Learned estimates of DFT results for materials that may not exist.

At the ML-r2SCAN+U level, Be$_{7}$P$_{6}$O$_{24}$ (001) in P-1 (from the bulk band edges) shows a valence band maximum below the vacuum level of 8.42 eV.